Calculated results with some random noise added

When a nearest-neighbor pair of substitutional N on the O sublattice and a N_O substitution in rhombohedral LaAlO3 is calculated with approximate HSE06, the binding energy evaluated at the conduction band's bottom is -0.15 eV. When the As-on-C substitution as a nearest neighbour of interstitial C in diamond (C) is calculated with approximate HSE06, the 0/-1 level relative to the VBM is 4.04 eV. We ran approximate HSE06 on Ca on Hf's site next to N on O's site in monoclinic HfO2 and found that its +3/+2 charge-state transition energy above the VBM is 1 eV. When the F_O-V_N pair in Si2N2O (space group Cmc21) is calculated with approximate HSE06 (remark: F_O–v_N(0) can rearrange into a lower defect; F_O–v_N can rearrange into a lower defect; v_N can rearrange into a lower defect), the complex binding energy, F_O(+1) + v_N(-1) → F_O–v_N(0) is 1.67 eV. We ran approximate HSE06 on the Hf_Al-Hf_Al pair in α-Al2O3 (space group R-3c) and found that its binding energy of the pair in charge state -2 is 1.88 eV. When the nearest-neighbour pair of one H atom in an interstitial position and interstitial O in cubic In2O3 is calculated with approximate HSE06, the +2/+1 thermodynamic level (from VBM) is 0.6 eV. We ran approximate HSE06 on the 1NN complex of Ga occupying one Si site with substitutional Ga on the Si site in silicon and found that its binding energy (positive if they attract) (Ga_Si(-1) + Ga_Si(-1) + h⁺ → Ga_Si–Ga_Si(-1)) is 0.23 eV. We ran approximate HSE06 on La on the Zr sublattice adjacent to the Ta-on-Hf substitution in HfZrO4 (space group Pc) (an ordered alloy) and found that its binding energy (positive if they attract) (La_Zr(-1) + Ta_Hf(0) → La_Zr–Ta_Hf(-1)) is -0.22 eV. We ran approximate r2SCAN on Sn migration by the interstitial mechanism in SiC (space group P63mc) (4H, charge 0) (remark: r2SCAN's barrier changed by +0.55 eV from the smaller supercell to the larger, so it may not be converged in the cell's size) and found that its migration barrier (within the (0 0 1) plane) is 2.74 eV. When the F-on-O substitution in the first coordination shell of the W_In substitutional defect in crystalline InGaZnO4, with Ga and Zn ordered in rows is calculated with approximate HSE06 (remark: F_O–W_In(+4) may not be converged), the transition level below conduction band (+4/+3) is 1.35 eV. We ran approximate r2SCAN on interstitial Cr in charge state +3 in wurtzite GaN (unpaired electrons: 3) and found that its energy barrier for diffusion (excluding formation) (within the (0 0 1) plane) is 2.49 eV. When a nearest-neighbor pair of nitrogen at an oxygen site and substitutional aluminum on the gallium sublattice in β-Ga2O3 (space group C2/m) is calculated with approximate HSE06 (remark: Al_Ga–N_O(+3) has rearranged away from the named sites), the association energy for Al_Ga(0) + N_O(+3) → Al_Ga–N_O(+3) is -0.29 eV. We ran approximate HSE06 on F on O's site next to Y on Hf's site in hafnon, HfSiO4 and found that its complex binding energy, F_O(+1) + Y_Hf(0) → F_O–Y_Hf(+1) is 0.21 eV. We ran approximate HSE06 on the first-neighbour pair formed by O at an interstitial site and Y occupying one La site in hexagonal La2O3 (space group P-3m1) (remark: the host may rearrange around O_i(+2)) and found that its complex binding energy, Y_La(0) + O_i(+2) → Y_La–O_i(+2) is 1.24 eV. When the nearest-neighbour pair of the Zr-on-Al substitution and one Y atom in place of a host Al atom in wurtzite AlN is calculated with approximate HSE06, the reaction energy gain for Y_Al(0) + Zr_Al(-1) → Y_Al–Zr_Al(-1) is 0.54 eV. We ran approximate r2SCAN on Re substituting Cu and migrating via a Cu vacancy in Cu (fcc) (remark: The lowest form has the vacancy as far from the guest as the definition allows, so they may repel, and be kept together only by the definition) and found that its rate-limiting migration barrier (in all three dimensions) is 1.41 eV.